Crystal & Symmetry & System & Theory & Isotropic average of the lattice thermal conductivity tensor at 300 K without isotopic disorder (phonon Boltzmann equation, r2SCAN meta-GGA) [W m⁻¹ K⁻¹] \\
\hline
BeZn$_{2}$CAsPSe$_{2}$ & Pmm2 & temperature: 300 & ML-DFT (r2SCAN) & 22.9 \\